# Properties predicted by machine learning (not calculations)

[ML-r²SCAN+rVV10] Cmcm NbB(010) on I4/m Ga2Te5(121) (remark: this method failed a lab check): ideal work of separation (W_sep) = 2.99 J/m2
[ML-r²SCAN+rVV10] HfSe3(001) [P2_1/m]/Si(100) [Fd-3m] junction, lattice match 3 (remark: this method failed a lab check): ideal work of separation (W_sep) = 0.93 J/m2
[ML-r²SCAN+rVV10] CdF2(111) [Fm-3m]/HgF2(100) [P4_2/mnm] junction, lattice match 2 (remark: this method failed a lab check): ideal work of separation (W_sep) = 0.90 J/m2
[ML-r²SCAN+rVV10] RuGa2(010) [Fddd]/RuSi(110) [P2_13] junction (remark: this method failed a lab check): ideal work of separation (W_sep) = 3.65 J/m2